Machine-learning estimates, not calculations

ML-predicted r²SCAN+rVV10 predicts that CsF(100) on a ThS2(001) substrate has a work of separation of 0.86 J/m2.
ML-predicted r²SCAN+rVV10 gives Ti2GaC(0001) on a RuB2(100) substrate a work of separation of 4.86 J/m2.
ML-predicted r²SCAN+rVV10 predicts that Tb(10-11) on a Re(0001) substrate has a work of separation of 3.61 J/m2.
ML-predicted r²SCAN+rVV10 gives MgS(100) on a ferroelectric orthorhombic HfO2(100) substrate a work of separation of 1.66 J/m2.
ML-predicted r²SCAN+rVV10 gives AgIn5Se8(001) on a LaOCl(001) substrate a work of separation of 0.42 J/m2.
ML-predicted r²SCAN+rVV10 predicts that Ta(100) on a SrBi2O4(100) substrate (remark: this method failed a lab check: work of separation) has a work of separation of 2.07 J/m2.
ML-predicted r²SCAN+rVV10 gives CdTe(111)A on a MgB9N(0001) substrate a work of separation of 0.8 J/m2.
ML-predicted r²SCAN+rVV10 predicts that P63/mmc Nb4AlC3(0001) on Pa-3 SrN2O6(111) (remark: this method failed a lab check: work of separation) has a work of separation of 4.27 J/m2.
ML-predicted r²SCAN+rVV10 predicts that Pnma LaRhO3(001) on Pnma CaZrO3(001) has a work of separation of 3.18 J/m2.
ML-predicted r²SCAN+rVV10 gives K(110) on a HfSi(001) substrate a work of separation of 0.71 J/m2.
ML-predicted r²SCAN+rVV10 gives P63/mmc Mg(0001) on I4/mcm Hf2Si(001) a work of separation of 2.31 J/m2.
ML-predicted r²SCAN+rVV10 predicts that P-3m1 SrMg2N2(10-11) on Fm-3m MnS(100) has a work of separation of 1.07 J/m2.